C4H5N3O2 (space group No. 14) was studied in ML-hybrid DFT (HSE06), where its predicted band gap equals 4.2 eV.

Tl(0001) on top of rhombohedral oxyfluoride-type YOF(0001) was studied in ML-r²SCAN+rVV10 with HSE06 band edges, where its electron barrier equals 2.4 eV.

Within ML-DFT (r2SCAN), glassy Si22.6Al8.3Zr6.8O44.9N17.5 (remark: a learned potential made the glass) is found to have a static dielectric constant of 9.

Within ML-DFT (r2SCAN), TiBe2VGa2 (space group No. 146) is found to have an energy of formation of -0.3 eV per atom.

Within ML-r²SCAN+rVV10 with HSE06 band edges, ML ZrSe2 contacted by Ag(111) (remark: this method failed a lab check) is found to have an electron barrier of 0.2 eV.

Within ML-r²SCAN with HSE06 band edges, a Nb-on-In antisite (Nb_In) in La7InNb24O72 (space group No. 1) (in the growth that favours it most) (remark: further charges may be stable) is found to have a formation energy with Fermi level in mid gap of -1.8 eV.

Within ML-r²SCAN+rVV10, Sr(111) on top of V-terminated A15-type V3Si(001) (remark: this method failed a lab check) is found to have a work of separation of 1.9 J/m².

Within ML-DFT (r2SCAN), Ta4InFe8PN4 (space group No. 187) is found to have an energy of formation of -0.4 eV per atom.

a Ti2Pd3 contact on GaN(000-1) was studied in ML-r²SCAN with HSE06 band edges (remark: this method failed a lab check), where its electron barrier equals 0.8 eV.

Within ML-r²SCAN+rVV10, a (001) slab of PbZn3S4 (space group No. 121) is found to have an ionization potential of 5.5 eV.

A Mg self-interstitial (Mg_i) in MgGaAlO4 (space group No. 74) was studied in ML-hybrid DFT (HSE06) (remark: further charges may be stable), where its transition level above valence band (+1/0) equals 5.4 eV.

Mg3Ge6Sb8 (space group No. 212) was studied in ML-r²SCAN+rVV10, where its shear modulus equals 19 GPa.